ZrSiS/single-layer GaS by ML-r2SCAN+rVV10 with HSE06 band edges (remark: this method failed a lab check) => φ$_{Bn}$ 1.28 eV
1T-TaS$_2$/single-layer MoSe$_2$ by ML-r2SCAN+rVV10 with HSE06 band edges (remark: this method failed a lab check) => φ$_{Bn}$ 1.27 eV
ZrN(100)/single-layer HfS$_2$ by ML-r2SCAN+rVV10 with HSE06 band edges (remark: this method failed a lab check) => φ$_{Bn}$ 0.22 eV
PdTe$_2$/single-layer WSSe (Se side down) by ML-r2SCAN+rVV10 with HSE06 band edges (remark: this method failed a lab check) => φ$_{Bn}$ 1.37 eV
Rh(111)/single-layer HfS$_2$ by ML-r2SCAN+rVV10 with HSE06 band edges (remark: this method failed a lab check) => φ$_{Bn}$ 0.55 eV
Pt$_3$Sn(111)/single-layer ZrS$_2$ by ML-r2SCAN+rVV10 with HSE06 band edges (remark: this method failed a lab check) => φ$_{Bn}$ 0.47 eV
monolayer SnS2 on Mg(0001) by ML-r2SCAN+rVV10 with HSE06 band edges (remark: this method failed a lab check) => φ$_{Bn}$ 0.50 eV
As(01-12)/single-layer PdS$_2$ by ML-r2SCAN+rVV10 with HSE06 band edges (remark: this method failed a lab check) => φ$_{Bn}$ 0.58 eV
Sb(0001)/single-layer BiOBr by ML-r2SCAN+rVV10 with HSE06 band edges (remark: this method failed a lab check) => φ$_{Bn}$ -0.19 eV
monolayer Bi2Se3 on NbN(100) by ML-r2SCAN+rVV10 with HSE06 band edges (remark: this method failed a lab check) => φ$_{Bn}$ -0.86 eV
Pd(111)/single-layer PtTe$_2$ by ML-r2SCAN+rVV10 with HSE06 band edges (remark: this method failed a lab check) => φ$_{Bn}$ 1.03 eV
monolayer GeS on Ti(0001) by ML-r2SCAN+rVV10 with HSE06 band edges (remark: this method failed a lab check) => φ$_{Bn}$ 1.35 eV